Machine-learning estimates, not calculations

Task: estimate the ML-estimated r2SCAN+rVV10 result for cubic CdTe(110) with a cubic ZrW<sub>2</sub>(111) overlayer (remark: this method failed a lab check: work of separation).
Answer: interfacial work of separation 2.06 J m⁻²

Q: What does ML-estimated r2SCAN+rVV10 give for SiO<sub>2</sub>(100) [I-42d] with a rhombohedral InBO<sub>3</sub>(10-14) overlayer?
A: The interfacial work of separation is 2.1 J m⁻².

Q: What does ML-estimated r2SCAN+rVV10 give for orthorhombic NiGe(001) with an orthorhombic Pd<sub>7</sub>Se<sub>4</sub>(100) overlayer?
A: The interfacial work of separation is 2.56 J m⁻².

Task: estimate the ML-estimated r2SCAN+rVV10 result for tetragonal NbP(101) with a tetragonal TaNi<sub>2</sub>(110) overlayer.
Answer: interfacial work of separation 3.85 J m⁻²

Q: What does ML-estimated r2SCAN+rVV10 give for I-42d CuInSe2(101) on P2/c ScTaO4(010)?
A: The interfacial work of separation is 0.47 J m⁻².

Q: What does ML-estimated r2SCAN+rVV10 give for rhombohedral TlSbTe<sub>2</sub>(10-14) with an orthorhombic RuSb<sub>2</sub>(110) overlayer?
A: The interfacial work of separation is 0.66 J m⁻².

Q: What does ML-estimated r2SCAN+rVV10 give for cubic TiRe(100) with a cubic InTe(100) overlayer?
A: The interfacial work of separation is 2.83 J m⁻².

Q: What does ML-estimated r2SCAN+rVV10 give for cubic YH<sub>2</sub>(111) with a hexagonal Zr<sub>5</sub>Si<sub>3</sub>(10-10) overlayer?
A: The interfacial work of separation is 2.16 J m⁻².

Task: estimate the ML-estimated r2SCAN+rVV10 result for Ta(110) on MoB2(10−14) (rhombohedral MoB2 structure) (remark: this method has passed no lab check, and failed one on pairs that react).
Answer: interfacial work of separation 5.45 J m⁻²

Task: estimate the ML-estimated r2SCAN+rVV10 result for orthorhombic BaSi<sub>2</sub>O<sub>5</sub>(100) with a hexagonal MoSe<sub>2</sub>(0001) overlayer.
Answer: interfacial work of separation 0.24 J m⁻²

Task: estimate the ML-estimated r2SCAN+rVV10 result for cubic Na(110) with a cubic PdAs<sub>2</sub>(100) overlayer.
Answer: interfacial work of separation 1.45 J m⁻²

Task: estimate the ML-estimated r2SCAN+rVV10 result for hexagonal MnAs(10-10) with a cubic ScAl<sub>3</sub>(100) overlayer.
Answer: interfacial work of separation 1.75 J m⁻²